Ba6SnGe2Te12 [P-4m2], (103) surface; ML-r2SCAN+rVV10; E$_{surf}$ 0.46 J/m2
magnesium silicon arsenide (100) [Pna2$_{1}$, no. 33]; ML-r2SCAN+rVV10; E$_{surf}$ 0.79 J/m2
SO2 [R-3m], (01-18) surface; ML-r2SCAN+rVV10; E$_{surf}$ 0.11 J/m2
HfZrTaSe (10$\bar{1}$0) [P$\bar{3}$m1, no. 164]; ML-r2SCAN+rVV10; E$_{surf}$ 1.65 J/m2
CrGe$_{2}$ (131) [Cmmm, no. 65]; ML-GGA-PBEsol; E$_{surf}$ 1.33 J/m2
Fe4ZrO8 [C2/m], (001) surface; ML-r²SCAN; E$_{surf}$ 0.89 J/m2
ThIr$_{3}$B$_{2}$ (0001) [P6/mmm, no. 191]; ML-r²SCAN; E$_{surf}$ 2.12 J/m2
Al$_{3}$GeN$_{2}$ (0001) [P6$_{3}$/mmc, no. 194]; ML-r²SCAN; E$_{surf}$ 1.23 J/m2
Sc$_{3}$AuO (116) [P4/mmm, no. 123]; ML-r²SCAN; E$_{surf}$ 1.58 J/m2
Sr$_{2}$CaMoO$_{6}$ (114) [I4/m, no. 87]; ML-r2SCAN+rVV10; E$_{surf}$ 1.24 J/m2
Al$_{3}$Fe$_{3}$Cu$_{8}$Ag$_{6}$Rh$_{4}$ (103) [P4/mmm, no. 123]; ML-r²SCAN; E$_{surf}$ 1.59 J/m2
V2Zn5AsN8 [Imm2], (011) surface; ML-r2SCAN+rVV10; E$_{surf}$ 1.30 J/m2